Bi4Ge3O12(100) (I-43d)/Sb2TeSe2(0001) (R3m) heterostructure
functional: ML-r2SCAN+rVV10 with HSE06 band edges
valence band offset of the film with respect to the substrate: -2.60 eV

BaZrN2(001) (P4/nmm)/LuNbO4(010) (C2/c) heterostructure
functional: ML-r2SCAN+rVV10 with HSE06 band edges
valence band offset of the film with respect to the substrate: 4.20 eV